Estimates, from a fitted model

# ML-estimated Young's modulus E [gigapascals]; ML-estimated shear modulus [gigapascals]; ML-estimated melting point [K]; ML-estimated Debye temperature θ_D [kelvin]
SrAs$_{6}$ = 45.7 18.5 905 218
Nd$_{5}$Al$_{12}$In$_{5}$Si$_{6}$Ni$_{4}$ = 123 48.9 1312 352
Li$_{1.74}$Al$_{1.26}$ = 69 29.5 885 517
hexagonal Mn$_{0.94}$Co$_{0.06}$NiGe [P6$_{3}$/mmc, #194] = 157 61 1254 375
Cr$_{2}$NbSiPO$_{10}$ = 174 70 1687 570
Cr0.97Sc0.03 = 269 110 2016 603
Ga$_{8}$C$_{3}$N$_{4}$ = 225 91 1545 521
Ga4Se3 = 63 25.2 958 254